compound	symmetry	method	remark	result
bilayer CdMn4N2H4Cl2	-	ML-r2SCAN+rVV10	this method failed a lab check	interfacial work of separation 0.374 J/m2
Lu12Zr11PO41N	#8	ML-r²SCAN	-	ε_s 15.8
V8GeCu3	#123	ML-r²SCAN	-	rigidity modulus 68 GPa
ScPtSb(110)/VNi3(112)	-	ML-r2SCAN+rVV10	this method failed a lab check	separation work 3.19 J/m2